compound  space group  method  bulk modulus [GPa]
CaPd2Sn2  P4/nmm  ML-r2SCAN  85